crystal; space group; system; functional; remark; result
Na(110)/α-MoB-type WB(110) interface; -; -; ML-r2SCAN+rVV10; this method failed a lab check; work of separation 1.4 J/m²
SeTiZn3; Cmcm; -; ML-r2SCAN; -; plasma frequency 2.9 eV
O3SrV; #62; -; ML-r2SCAN+U, with HSE06's ε∞; -; static dielectric constant 34
ordered Sn2.5Ge0.5Sb2; #139; -; ML-HSE06; -; predicted band gap 0.0 eV
AgIn3P2S2; #115; -; ML-r2SCAN+rVV10; -; hole mass 0.8 m_e
Y2CuAsS4; Cm; -; ML-r2SCAN; -; mean lattice thermal conductivity with one isotope of each element at 300 K by the Boltzmann equation in r2SCAN 2.4 W/(m K)
CaCoCsF6; #74; (031) face; ML-r2SCAN; -; ionization potential 6.4 eV
CoAl(110)/TaN-terminated TaN(0001) (ε-TaN type) interface; -; -; ML-r2SCAN+rVV10; this method failed a lab check; work of separation 2.7 J/m²
In2MoO6; #136; Mo vacancy defect, growth conditions giving the lowest defect formation energy; ML-r2SCAN with HSE06 band edges; further charges may be stable; formation energy with Fermi level in mid gap 8.0 eV
Au2CaSc2; #127; -; ML-r2SCAN; -; shear modulus 19 GPa
amorphous As47Si8Se45; -; -; ML-r2SCAN+rVV10; a learned potential made the glass; formation energy -0.1 eV/atom
BiRu; #198; (100) face, from the bulk band edges; ML-r2SCAN; -; ionization potential 4.3 eV
BeW2; #140; -; ML-r2SCAN; -; bulk modulus 285 GPa
a-GeSbSe (atomic ratio Ge:Sb:Se = 14:47:39); -; -; ML-r2SCAN+rVV10; a learned potential made the glass; formation energy -0.1 eV/atom
amorphous Ti75Zr18Zn4Si3 oxide; -; -; ML-r2SCAN+rVV10; a learned potential made the glass; density 4.2 g/cm³
Ag2S3TeTl2; #5; Sn-for-Tl substitution; an ML model of the study of a defect (r2SCAN, against HSE06's band edges); further charges may be stable; defect's formation energy in mid-gap, under the growth that favours it 0.0 eV
Sc2SnTe5Ti; #183; -; ML-r2SCAN; -; plasma frequency 1.0 eV
BO12Se3Y; #15; O vacancy defect, growth conditions giving the lowest defect formation energy; ML-r2SCAN with HSE06 band edges; further charges may be stable; formation energy with Fermi level in mid gap 0.9 eV
Ba3Bi2O9Zn; #187; -; ML-r2SCAN; -; formation energy -1.9 eV per atom
Al4C3LaN; #8; neutral C vacancy defect, in the carbon-rich limit; ML-r2SCAN; -; formation energy 1.7 eV
Bi8In3O28RhSbTa3; #1; -; ML-HSE06; -; predicted band gap 3.0 eV
HfIr4Nb3Sn6Ti7; #65; -; ML-r2SCAN; -; predicted band gap 0.0 eV
Cs2Li16P2Sr9Te12; #2; -; ML-r2SCAN; -; mean lattice thermal conductivity with one isotope of each element at 300 K by the Boltzmann equation in r2SCAN 1.4 W/(m K)
film of hexagonal La(0001) on cubic BaZrO3(100); -; -; ML-r2SCAN+rVV10 with HSE06 band edges; this method failed a lab check; electron barrier 0.3 eV